Formula	Functional	Remark	Schottky barrier Φn [eV]
film of B1 TbTe(100) on tetragonal Nd₂O₂Te(101)	ML-r2SCAN+rVV10 with HSE06 band edges	this method failed a lab check; 4f levels left out	0.5